Machine-learning estimates for materials that may not exist

We ran ML-r2SCAN+rVV10 on Zr3S5(S2) (P21/c) and found that its magnetic moment per atom is 0.000 μB/atom.

When Lu3AsTe3 (Pm-3m) is calculated with ML-r2SCAN+rVV10, the magnetic moment per atom is 0.000 μB/atom.